Values estimated by a neural network for known or invented materials (not first-principles results):

[ML-r2SCAN meta-GGA] LiK4F5 (C2/m): hole mass = 10.1 m_e
[ML-r²SCAN+rVV10] monoclinic Rb2IrOCl5 (Cm): hole mass = 4.7 m_e
[ML-r²SCAN+rVV10] Ce7CrH7Br17 (R3m): hole mass = 40 m_e
[ML-r²SCAN+rVV10] Sn2H3CPO3Cl2 (P-1): hole mass = 1.93 m_e
[ML-r²SCAN+rVV10] orthorhombic C10H10Br4N6Cd (Cmc21): hole mass = 4.5 m_e
[ML-r2SCAN meta-GGA] triclinic ordered LiSn0.5Si0.5SeS (P-1): hole mass = 0.84 m_e
[ML-r²SCAN+rVV10] orthorhombic BaH2Cl (Fmmm): hole mass = 1.18 m_e
[ML-r²SCAN+rVV10] monoclinic C8H4Li3N7 (C2/c): hole mass = 8.0 m_e
[ML-r2SCAN meta-GGA] tetragonal YBi3Mo2O12 (P42): hole mass = 5.3 m_e
[ML-r²SCAN+rVV10] orthorhombic Na3SrCa2BiSb2 (Amm2): hole mass = 0.43 m_e
[ML-r²SCAN+rVV10] Na2Se3 (I4mm): hole mass = 1.14 m_e
[ML-r²SCAN+rVV10] SnHg2Pb4S7 (Pbcn): hole mass = 0.77 m_e